Surrogate-model predictions

When hexagonal perovskite Ba$_5$Ta$_4$O$_{15}$(0001) grown on rhombohedral Ba$_3$Nb$_2$O$_8$(0001) is calculated with ML-predicted r²SCAN+rVV10, the ideal work of separation (W$_{sep}$) is 1.5 J/m².
When I4/mmm Th2N2Te(103) on Fm-3m Cs2GeF6(110) is calculated with ML-predicted r²SCAN+rVV10, the ideal work of separation (W$_{sep}$) is 0.6 J/m².
We ran ML-predicted r²SCAN+rVV10 on cubic LaSe(100) grown on cubic Y$_2$Ti$_2$O$_7$(100) (remark: this method failed a lab check: work of separation) and found that its ideal work of separation (W$_{sep}$) is 1.4 J/m².
When tetragonal FeNi(100) grown on tetragonal Mo$_5$Si$_3$(100) is calculated with ML-predicted r²SCAN+rVV10, the ideal work of separation (W$_{sep}$) is 4.8 J/m².
We ran ML-predicted r²SCAN+rVV10 on cubic ScAl$_3$(110) grown on cubic GeTe(100) (remark: this method failed a lab check: work of separation) and found that its ideal work of separation (W$_{sep}$) is 1.6 J/m².
When P63/mmc Tm(0001) on Pm-3m HoTl(111) is calculated with ML-predicted r²SCAN+rVV10, the ideal work of separation (W$_{sep}$) is 2.3 J/m².
We ran ML-predicted r²SCAN+rVV10 on trigonal Ti$_6$O(0001) grown on rhombohedral SmSI(0001) (remark: this method failed a lab check: work of separation) and found that its ideal work of separation (W$_{sep}$) is 1 J/m².
We ran ML-predicted r²SCAN+rVV10 on rock-salt NdTe(100) grown on cubic PmPo(100) and found that its ideal work of separation (W$_{sep}$) is 1.5 J/m².
We ran ML-predicted r²SCAN+rVV10 on C2/c Cu6Sn5(100) on Pnma ScAlO3(100) (remark: this method failed a lab check: work of separation) and found that its ideal work of separation (W$_{sep}$) is 0.9 J/m².
We ran ML-predicted r²SCAN+rVV10 on cubic LuS(100) grown on ε-GaSe(0001) (remark: this method failed a lab check: work of separation) and found that its ideal work of separation (W$_{sep}$) is 0.5 J/m².
We ran ML-predicted r²SCAN+rVV10 on bcc W(100) grown on rhombohedral NaYS$_2$(10$\bar{1}$1) (remark: this method failed a lab check: work of separation) and found that its ideal work of separation (W$_{sep}$) is 1.5 J/m².
When cubic TaC(100) grown on cubic LaSn$_3$(110) is calculated with ML-predicted r²SCAN+rVV10, the ideal work of separation (W$_{sep}$) is 1.3 J/m².
When hexagonal TiB$_2$(10$\bar{1}$1) grown on fcc Pt(100) is calculated with ML-predicted r²SCAN+rVV10, the ideal work of separation (W$_{sep}$) is 5 J/m².
We ran ML-predicted r²SCAN+rVV10 on tetragonal SnF$_4$(001) grown on orthorhombic AgCuS(110) and found that its ideal work of separation (W$_{sep}$) is 0.5 J/m².
When orthorhombic K$_2$S$_3$(010) grown on cubic SrTe(100) is calculated with ML-predicted r²SCAN+rVV10, the ideal work of separation (W$_{sep}$) is 0.4 J/m².
We ran ML-predicted r²SCAN+rVV10 on P4/mmm MnPt(101) on P-6m2 ZrTe(10-10) and found that its ideal work of separation (W$_{sep}$) is 1.3 J/m².